Surrogate-model predictions

Formula, Space group, System, Method, Remark, Result
tetragonal ZrO2, -, +1 state of interstitial Ag, ML-predicted r2SCAN, -, migration barrier 1.63 eV
cubic Sc2O3, -, Nb in place of one Sc atom paired with a S_O substitution, estimated HSE06, -, binding energy (positive if they attract) (Nb_Sc(+1) + S_O(0) → Nb_Sc–S_O(+1)) 0.46 eV
polar orthorhombic HfO2, Pca21, nearest-neighbour configuration of the Y_Hf substitutional defect and substitutional Ag on the Hf site, estimated HSE06, -, binding energy for E_F pinned at mid-gap -0.34 eV
4H-SiC, -, nearest-neighbour configuration of a single K interstitial and an empty Si lattice site, ML-predicted HSE06, shallow levels aren't counted, energy of the -1/-2 transition above the valence band top 2.09 eV
α-Al2O3, R-3c, complex of an As_O substitution and Hf substituting for Al, surrogate HSE06, -, binding energy (positive if they attract) (between neutral defects) 4.2 eV
alpha-quartz SiO2, P3221, P at a site normally held by Si with the Sr_Si substitutional defect as its nearest neighbour, ML-estimated HSE06, shallow levels aren't counted, thermodynamic +2/+1 level above the valence band 0.64 eV
zinc-blende GaAs, -, B_Ga-Be_i pair, surrogate HSE06, shallow levels aren't counted, position of the +2/0 level above the VBM 0.78 eV
wurtzite ZnO, -, F_O-Zn_i complex, estimated HSE06, shallow levels aren't counted, transition level above valence band (+3/+1) 2.13 eV
"SiGe, ordered as zinc blende (the real alloy is random)", -, Y in place of one Ge atom beside a Be_Si substitution, surrogate HSE06, shallow levels aren't counted, transition level above valence band (+1/0) 0.03 eV
wurtzite GaN, P63mc, La on Ga's site next to Zn on Ga's site, ML-HSE06, shallow levels aren't counted, (+1/0) level measured from the valence band maximum 0.1 eV
hafnon (HfSiO4), -, silicon atom occupying a hafnium site beside gallium in place of one silicon atom, surrogate HSE06, shallow levels aren't counted, position of the -1/-2 level above the VBM 5.57 eV
bixbyite Y2O3, -, complex of C in place of one Y atom and a Sc atom occupying an Y site, ML-predicted HSE06, -, fixed-charge binding energy for C_Y(+2) + Sc_Y(0) → C_Y–Sc_Y(+2) 0.63 eV
"In0.5Ga0.5As, with In and Ga in alternate (001) planes (the real alloy is mostly random)", -, nearest-neighbor pair of rhenium replacing a gallium atom and substitutional carbon on the arsenic sublattice, surrogate HSE06, shallow levels aren't counted, ε(+1/0) above the valence band maximum 0.45 eV
bulk 2H-MoS2, -, nearest-neighbor pair of substitutional antimony on the molybdenum sublattice and chlorine substituting for sulfur, surrogate HSE06, shallow levels aren't counted, "0/-1 level, VBM-referenced 1.35 eV"
Y3Al5O12, Ia-3d, "interstitial C diffusion, garnet, charge -2", ML-predicted HSE06, -, migration barrier 1.32 eV
silicon, -, 0 state of Cu_Si–V_Si pair, ML-estimated HSE06, -, rate-limiting migration barrier 1.17 eV
quartz-type GeO2, -, complex of one Cu atom in an interstitial position and the F_i defect at nearest-neighbour separation, surrogate HSE06, shallow levels aren't counted, thermodynamic charge transition level (+2/+1) from the valence band 0.36 eV
ZnS, F-43m, "Si in interstitial configuration, q = -2, zinc-blende", ML-r2SCAN, -, hopping barrier for long-range diffusion 0.99 eV
cubic BN, -, F at a site normally held by N and an interstitial H atom side by side, ML-estimated HSE06, shallow levels aren't counted, 0/-1 level relative to the VBM 5.02 eV
wurtzite AlN, -, In_Al-Li_Al pair, surrogate HSE06, -, binding energy with pair and constituents neutral 0.08 eV
beta-Si3N4, P63/m, nearest-neighbour pair of a single Y atom replacing Si and the Cd_Si substitutional defect, estimated HSE06, -, charge-conserving binding energy for Cd_Si(-1) + Y_Si(-1) → Cd_Si–Y_Si(-2) -0.19 eV
In2O3, Ia-3, "Cl atom at an interstitial site [+3], bixbyite", ML-estimated r2SCAN, -, energy barrier for diffusion (excluding formation) 1.73 eV
Ga2O3, C2/m, "interstitial N atom [-1], β-phase", estimated r2SCAN, -, activation energy for migration 1.33 eV
"Hf0.5Zr0.5O2 in hafnia's polar orthorhombic form, with Hf and Zr in alternate (001) planes", -, Na_Zr-N_i complex, ML-estimated HSE06, -, binding energy (positive if they attract) (Fermi level at the conduction band's bottom) -0.14 eV
TiN, Fm-3m, "Zr_N–V_N pair, rock-salt", ML-predicted r2SCAN, -, migration enthalpy 3.87 eV
C, Fd-3m, "Mg on C's site next to vanadium (V, which isn't a vacancy) on C's site", ML-HSE06, -, binding energy of the complex (energy released on pairing) for neutral pair from neutral constituents 4.68 eV
hexagonal La2O3, P-3m1, Sn-on-La substitution directly beside a single C atom replacing O, estimated HSE06, -, E_B (neutral) 2.76 eV
GaSb, F-43m, "Hf_Ga with a neighbouring V_Ga carrying total charge -1, zinc-blende", ML-estimated r2SCAN, -, long-range migration barrier 1.84 eV
MgO, Fm-3m, Ca_Mg substitutional defect immediately neighbouring the N_O substitutional defect, estimated HSE06, shallow levels aren't counted, ε(+4/+3) referenced to the valence band edge 0.06 eV
SnO, P4/nmm, "Re migration by the interstitial mechanism, tetragonal, charge 0", ML-estimated HSE06, -, migration enthalpy 1.19 eV
fluorite CaF2, -, substitutional Sb on the Ca site immediately neighbouring one Zn atom in place of a host Ca atom, ML-predicted HSE06, shallow levels aren't counted, thermodynamic charge transition level (+1/-1) from the valence band 6.39 eV
germanium, -, one O atom in an interstitial position paired with O substituting for Ge at nearest-neighbour distance, ML-HSE06, shallow levels aren't counted, E_C − ε(+1/0) 0.59 eV